Within ML-DFT-r2SCAN, TaNb<sub>5</sub>WBi (space group No. 25) is found to have an interband ε2 (5 eV) of 14. Within ML-DFT-r2SCAN, Pd5AlTe2 (space group I4/mmm) is found to have an interband ε2 (5 eV) of 5.5. Within ML-DFT-r2SCAN, SrRuAl9 (space group P63/mmc) is found to have an interband ε2 (5 eV) of 6.0. Within ML-DFT-r2SCAN, Pt5Ga2Sn (space group C2) is found to have an interband ε2 (5 eV) of 7.9. Mo<sub>3</sub>Pd (space group No. 223) was studied in ML-DFT-r2SCAN, where its interband ε2 (5 eV) equals 12. Hf<sub>8</sub>V<sub>4</sub>Ag<sub>9</sub>Ge<sub>3</sub> (space group No. 123) was studied in ML-DFT-r2SCAN, where its interband ε2 (5 eV) equals 8.2. Within ML-DFT-r2SCAN, CaMgNi<sub>2</sub>Ge<sub>2</sub> (space group No. 99) is found to have an interband ε2 (5 eV) of 7.3. Ra<sub>4</sub>Sb<sub>12</sub>Ru<sub>7</sub>Rh (space group No. 26) was studied in ML-DFT-r2SCAN, where its interband ε2 (5 eV) equals 9. YHg<sub>2</sub>As<sub>2</sub> (space group No. 164) was studied in ML-r²SCAN+rVV10, where its interband ε2 (5 eV) equals 8.0. Within ML-DFT-r2SCAN, Tc2Rh2Al (space group Immm) is found to have an interband ε2 (5 eV) of 9. Within ML-DFT-r2SCAN, Ni2Pd8Zn (space group C2/m) is found to have an interband ε2 (5 eV) of 5.4. Within ML-DFT-r2SCAN, LiAl (space group No. 221) is found to have an interband ε2 (5 eV) of 2.5. Within ML-r²SCAN+rVV10, ScYRu (space group No. 107) is found to have an interband ε2 (5 eV) of 9. LaAg<sub>3</sub>Si (space group No. 107) was studied in ML-DFT-r2SCAN, where its interband ε2 (5 eV) equals 6.8. Within ML-DFT-r2SCAN, La<sub>10</sub>Ga<sub>2</sub>Sn<sub>3</sub>Bi<sub>3</sub> (space group No. 156) is found to have an interband ε2 (5 eV) of 9. Hf<sub>2</sub>AgAu (space group No. 51) was studied in ML-DFT-r2SCAN, where its interband ε2 (5 eV) equals 9. Within ML-DFT-r2SCAN, BaSn<sub>2</sub>Rh (space group No. 59) is found to have an interband ε2 (5 eV) of 7.2. Within ML-DFT-r2SCAN, Ca<sub>2</sub>NiPt<sub>3</sub>Si<sub>4</sub> (space group No. 115) is found to have an interband ε2 (5 eV) of 6.5. HfAlSiAg<sub>2</sub>Po (space group No. 70) was studied in ML-DFT-r2SCAN, where its interband ε2 (5 eV) equals 8.2. TiPdAu<sub>3</sub> (space group No. 8) was studied in ML-DFT-r2SCAN, where its interband ε2 (5 eV) equals 6.9. HfTi<sub>2</sub>CuW<sub>2</sub>Zn<sub>3</sub> (space group No. 38) was studied in ML-DFT-r2SCAN, where its interband ε2 (5 eV) equals 10. Within ML-DFT-r2SCAN, Ti8Co3CuIrRh3 (space group P63/mmc) is found to have an interband ε2 (5 eV) of 12. ScZrPdNi (space group No. 216) was studied in ML-DFT-r2SCAN, where its interband ε2 (5 eV) equals 12. BaPtBi (space group No. 194) was studied in ML-r²SCAN+rVV10, where its interband ε2 (5 eV) equals 6.9. Within ML-DFT-r2SCAN, BaLaCo4Al2 (space group P-6m2) is found to have an interband ε2 (5 eV) of 4.7. Ba5Al3NiPt (space group I4/m) was studied in ML-DFT-r2SCAN, where its interband ε2 (5 eV) equals 3.7. Within ML-DFT-r2SCAN, Hf<sub>2</sub>RuZn (space group No. 123) is found to have an interband ε2 (5 eV) of 12. Pd<sub>2</sub>Se (space group No. 139) was studied in ML-DFT-r2SCAN, where its interband ε2 (5 eV) equals 5.0. Pt2YGe (space group Cmcm) was studied in ML-DFT-r2SCAN, where its interband ε2 (5 eV) equals 9. ScNi<sub>4</sub>Bi (space group No. 216) was studied in ML-DFT-r2SCAN, where its interband ε2 (5 eV) equals 9. Ir6La (space group Immm) was studied in ML-DFT-r2SCAN, where its interband ε2 (5 eV) equals 9. Within ML-DFT-r2SCAN, Y3In2Ga4 (space group C2/m) is found to have an interband ε2 (5 eV) of 8.4.